According to ML-r²SCAN, quasi-harmonic to first order, IrZn₂ (space group P1̄) has an αV/3 at 300 K (r2SCAN) of 11.5 10⁻⁶/K. According to ML-r²SCAN, quasi-harmonic to first order, InNb₆N₃ (space group P6₃/mmc) has an αV/3 at 300 K (r2SCAN) of 6.4 10⁻⁶/K.